Estimates for ideal, clean interfaces

{"formula": "fcc Pt(100)/tetragonal ZnCN₂(100) junction", "xc": "ML-predicted r²SCAN+rVV10", "remark": "this method failed a lab check: work of separation", "work of separation [J m⁻²]": 0.9}
{"formula": "cubic AgCl(110)/orthorhombic OsAs₂(010) junction", "xc": "ML-predicted r²SCAN+rVV10", "work of separation [J m⁻²]": 1.2}
{"formula": "P4/mcc TaTe4(100) on Im-3m Na(110)", "xc": "ML-predicted r²SCAN+rVV10", "work of separation [J m⁻²]": 1.1}
{"formula": "fcc Ni(100)/cubic GaN(100) junction", "xc": "ML-predicted r²SCAN+rVV10", "remark": "this method failed a lab check: work of separation", "work of separation [J m⁻²]": 4.4}
{"formula": "orthorhombic Pd₂B(110)/cubic TbNiSb(110) junction", "xc": "ML-predicted r²SCAN+rVV10", "remark": "this method failed a lab check: work of separation", "work of separation [J m⁻²]": 2.4}
{"formula": "monoclinic TaAs₂(201̄)/tetragonal Ni₂B(101) junction", "xc": "ML-predicted r²SCAN+rVV10", "work of separation [J m⁻²]": 2.7}
{"formula": "hexagonal Ru₇B₃(0001)/hexagonal LaCu₂(101̄0) junction", "xc": "ML-predicted r²SCAN+rVV10", "work of separation [J m⁻²]": 3.9}
{"formula": "cubic YPt₃(100)/tetragonal Fe₂B(001) junction", "xc": "ML-predicted r²SCAN+rVV10", "work of separation [J m⁻²]": 4.6}
{"formula": "trigonal SnS₂(0001)/rhombohedral RbNdS₂(0001) junction", "xc": "ML-predicted r²SCAN+rVV10", "work of separation [J m⁻²]": 0.3}
{"formula": "cubic YZn(110)/orthorhombic SrZrO₃(001) junction", "xc": "ML-predicted r²SCAN+rVV10", "remark": "this method failed a lab check: work of separation", "work of separation [J m⁻²]": 1.5}
{"formula": "WC-type ZrTe(101̄1)/trigonal Co₂AlSi₂(0001) junction", "xc": "ML-predicted r²SCAN+rVV10", "work of separation [J m⁻²]": 2.8}
{"formula": "orthorhombic Ir₂Si(001)/tetragonal BiOCl(001) junction", "xc": "ML-predicted r²SCAN+rVV10", "remark": "this method failed a lab check: work of separation", "work of separation [J m⁻²]": 0.5}
{"formula": "tetragonal Pt₃Ge(112)/tetragonal CuInS₂(110) junction", "xc": "ML-predicted r²SCAN+rVV10", "remark": "this method failed a lab check: work of separation", "work of separation [J m⁻²]": 1.5}
{"formula": "Pm-3m MgAu(100) on P63/m Nb3S4(11-20)", "xc": "ML-predicted r²SCAN+rVV10", "work of separation [J m⁻²]": 1.2}
{"formula": "TaN(112̄0) [P6̄2m]/tetragonal SrS₂(112) junction", "xc": "ML-predicted r²SCAN+rVV10", "remark": "this method failed a lab check: work of separation", "work of separation [J m⁻²]": 1}
{"formula": "rutile IrO₂(101)/trigonal SrMg₂N₂(101̄1) junction", "xc": "ML-predicted r²SCAN+rVV10", "remark": "this method failed a lab check: work of separation", "work of separation [J m⁻²]": 2.5}